Estimated by a model fitted to DFT

HoRh(100) (Pm-3m)/TiSi(210) (Pnma) by estimated r2SCAN+rVV10 => interface separation energy 3.82 J/m2
CuSe2(101) (Pnnm)/PbSe(100) (Fm-3m) by estimated r2SCAN+rVV10 (remark: this method failed a lab check: work of separation) => interface separation energy 0.51 J/m2
C2/c Nb2O5(100) on I4/mmm Bi2O2Te(112) by estimated r2SCAN+rVV10 => interface separation energy 0.51 J/m2
HoHg(100) (Pm-3m)/Pd20Te7(11-20) (R-3) by estimated r2SCAN+rVV10 => interface separation energy 3.45 J/m2
FeNi3(110) (Pm-3m)/Sr4As2O(101) (I4/mmm) by estimated r2SCAN+rVV10 (remark: this method failed a lab check: work of separation) => interface separation energy 1.52 J/m2
CoGa(110) (Pm-3m)/MgAl2O4(110) (Fd-3m) by estimated r2SCAN+rVV10 (remark: this method failed a lab check: work of separation) => interface separation energy 1.06 J/m2
F-43m ScAuSn(100) on F-43m BP(100) by estimated r2SCAN+rVV10 => interface separation energy 2.07 J/m2
YMg(100) (Pm-3m)/Mo3B2(100) (P4/mbm) by estimated r2SCAN+rVV10 => interface separation energy 3.38 J/m2
Pm-3m PrMg(100) on P63/mmc MoS2(0001) by estimated r2SCAN+rVV10 (remark: this method failed a lab check: work of separation) => interface separation energy 1.36 J/m2
TiTc(110) (Pm-3m)/SiC(110) (F-43m) by estimated r2SCAN+rVV10 (remark: this method failed a lab check: work of separation) => interface separation energy 5.41 J/m2
LiBr(110) (Fm-3m)/NdPO4(001) (P21/c) by estimated r2SCAN+rVV10 => interface separation energy 0.62 J/m2
Imm2 Cu2GeTe3(010) on Fd-3m CoCr2O4(110) by estimated r2SCAN+rVV10 (remark: this method failed a lab check: work of separation) => interface separation energy 1.05 J/m2
NbSb2(10-1) (C2/m)/HfO2(101) (P42/nmc) by estimated r2SCAN+rVV10 (remark: this method failed a lab check: work of separation) => interface separation energy 0.44 J/m2
CoPt(001) (P4/mmm)/HfW2(100) (Fd-3m) by estimated r2SCAN+rVV10 => interface separation energy 5.56 J/m2
Fm-3m Cs2SnCl6(110) on P21/m PbTi3O7(100) by estimated r2SCAN+rVV10 => interface separation energy 0.38 J/m2
SiO2(100) (P41212)/MnTe(10-10) (P63/mmc) by estimated r2SCAN+rVV10 => interface separation energy 1.85 J/m2
Mo5Si3(110) (I4/mcm)/BiNbO4(110) (Pnna) by estimated r2SCAN+rVV10 (remark: this method failed a lab check: work of separation) => interface separation energy 2.44 J/m2
Ag2O(100) (Pn-3m)/GaN(10-10) (P63mc) by estimated r2SCAN+rVV10 => interface separation energy 1.91 J/m2
P6/mmm ThNi2(10-11) on I4/mmm Ba2SnO4(001) by estimated r2SCAN+rVV10 (remark: this method failed a lab check: work of separation) => interface separation energy 1.13 J/m2
V(110) (Im-3m)/CaZnF4(101) (I41/a) by estimated r2SCAN+rVV10 (remark: this method failed a lab check: work of separation) => interface separation energy 2.13 J/m2
CuAu(101)–ZrO2-ended cubic perovskite-structured BaZrO3(001) interface by estimated r2SCAN+rVV10 (remark: this method failed a lab check: a work of adhesion's change between two substrates) => work of interfacial separation per unit area 1.08 J/m2
Ru2B3(10-11) (P63/mmc)/Tc(10-11) (P63/mmc) by estimated r2SCAN+rVV10 => interface separation energy 5.66 J/m2
Pt2B(0001) (P63/mmc)/V3B4(001) (Immm) by estimated r2SCAN+rVV10 => interface separation energy 4.5 J/m2
Ti2InN(0001) (P63/mmc)/ZnO(10-10) (P63mc) by estimated r2SCAN+rVV10 (remark: this method failed a lab check: work of separation) => interface separation energy 3.31 J/m2
Ga(100) (Cmce)/YbIn(111) (Pm-3m) by estimated r2SCAN+rVV10 => interface separation energy 1.79 J/m2
PbClF(001) (P4/nmm)/AgBr(111) (Fm-3m) by estimated r2SCAN+rVV10 => interface separation energy 0.33 J/m2
Be(0001)–sinoite-structured Si2N2O(010) interface by estimated r2SCAN+rVV10 (remark: this method failed its lab check) => work of interfacial separation per unit area 1.88 J/m2
RhTe(10-10) (P63/mmc)/TlAsS2(001) (P21/c) by estimated r2SCAN+rVV10 (remark: this method failed a lab check: work of separation) => interface separation energy 0.34 J/m2
Cr2AlC(10-10) (P63/mmc)/SrS(100) (Fm-3m) by estimated r2SCAN+rVV10 (remark: this method failed a lab check: work of separation) => interface separation energy 0.53 J/m2
Im-3m W(110) on Pnma GeSe(001) by estimated r2SCAN+rVV10 (remark: this method failed a lab check: work of separation) => interface separation energy 2.43 J/m2
CoS2(100) (Pa-3)/MnAl(001) (P4/mmm) by estimated r2SCAN+rVV10 => interface separation energy 3.2 J/m2
BaO(100) (Fm-3m)/TiO2(112) (I41/amd) by estimated r2SCAN+rVV10 => interface separation energy 0.57 J/m2